# Estimates from a network trained on simulations for real and hypothetical materials (not calculations)

We ran ML-HSE06 + spin-orbit coupling on the In₀.₅₆₂₅Ga₀.₄₃₇₅As–In₀.₅Al₀.₁₈₇₅Ga₀.₃₁₂₅P heterointerface on a (001) GaAs substrate (remark: this method failed a lab check) and found that its Ev(In₀.₅₆₂₅Ga₀.₄₃₇₅As) - Ev(In₀.₅Al₀.₁₈₇₅Ga₀.₃₁₂₅P) is 0.8 eV.
We ran ML-HSE06 + spin-orbit coupling on the GaAs₀.₁₂₅Sb₀.₈₇₅–GaAs₀.₂₅Sb₀.₇₅ heterointerface on a (001) In₀.₆₂₅Al₀.₃₇₅As substrate (remark: this method failed a lab check) and found that its Ev(GaAs₀.₁₂₅Sb₀.₈₇₅) - Ev(GaAs₀.₂₅Sb₀.₇₅) is 0.1 eV.
We ran ML-HSE06 + spin-orbit coupling on the InAs₀.₁₈₇₅P₀.₇₅Sb₀.₀₆₂₅–Al₀.₆₂₅Ga₀.₃₇₅As₀.₅Sb₀.₅ heterointerface on a (110) InP substrate (remark: this method failed a lab check) and found that its Ev(InAs₀.₁₈₇₅P₀.₇₅Sb₀.₀₆₂₅) - Ev(Al₀.₆₂₅Ga₀.₃₇₅As₀.₅Sb₀.₅) is -0.2 eV.
We ran ML-HSE06 + spin-orbit coupling on the AlP–Al₀.₁₈₇₅Ga₀.₈₁₂₅P heterointerface on a (110) Ge substrate (remark: this method failed a lab check) and found that its Ev(AlP) - Ev(Al₀.₁₈₇₅Ga₀.₈₁₂₅P) is -0.5 eV.
When the Al₀.₆₈₇₅Ga₀.₃₁₂₅As₀.₅₆₂₅P₀.₄₃₇₅–Zn₀.₂₅Mg₀.₇₅S₀.₆₈₇₅Se₀.₃₁₂₅ heterointerface on a (110) GaAs substrate is calculated with ML-HSE06 + spin-orbit coupling (remark: this method failed a lab check), the Ev(Al₀.₆₈₇₅Ga₀.₃₁₂₅As₀.₅₆₂₅P₀.₄₃₇₅) - Ev(Zn₀.₂₅Mg₀.₇₅S₀.₆₈₇₅Se₀.₃₁₂₅) is 1.7 eV.
When MgSe/AlP0.75Sb0.25 on GaP0.4375Sb0.5625(001) is calculated with ML-HSE06 + spin-orbit coupling (remark: this method failed a lab check), the Ev(MgSe) - Ev(AlP₀.₇₅Sb₀.₂₅) is -1.7 eV.
When the Ge–In₀.₂₅Al₀.₇₅As heterointerface on a (001) GaAs substrate is calculated with ML-HSE06 + spin-orbit coupling (remark: this method failed a lab check), the Ev(Ge) - Ev(In₀.₂₅Al₀.₇₅As) is 0.9 eV.
When the In₀.₄₃₇₅Al₀.₅₆₂₅As–Zn₀.₈₁₂₅Cd₀.₁₈₇₅Se heterointerface on a (110) GaAs substrate is calculated with ML-HSE06 + spin-orbit coupling (remark: this method failed a lab check), the Ev(In₀.₄₃₇₅Al₀.₅₆₂₅As) - Ev(Zn₀.₈₁₂₅Cd₀.₁₈₇₅Se) is 0.8 eV.